Surrogate-model predictions

We ran ML-estimated HSE06 on the 1NN complex of Zr substituting for Ga with a single Re atom replacing Ga in zinc-blende GaP and found that its binding energy at E_F = the valence band's top is -0.52 eV.
When Ga substituting for Sr and the S_O substitutional defect on neighbouring sites in tetragonal SrTiO3 is calculated with ML-predicted HSE06, the pair binding energy at total charge -1 is 0.5 eV.